Estimated by a model fitted to DFT

formula & space group & case & theory & remark & result \\
\hline
4H-SiC & P63mc & C on Si's site next to Ge on C's site & ML-predicted HSE06 & shallow levels aren't counted & transition level above valence band (+1/0) 0.64 eV \\
HfO₂ & Pca2₁, #29 & (Ta_Hf + S_O) complex & surrogate HSE06 & shallow levels aren't counted & transition level above valence band (-1/-2) 5.17 eV \\
ZrO₂ & P2₁/c, #14 & rhenium diffusing interstitially, monoclinic, +3 charge state & estimated HSE06 & - & migration barrier 3.13 eV \\